A fitted model's guesses for materials that may not exist

amorphous Sb20Se66S14
functional: ML-r²SCAN with HSE06's shift
remark: a learned potential made the glass; this method failed a lab check
estimated Tauc gap: 1.3 eV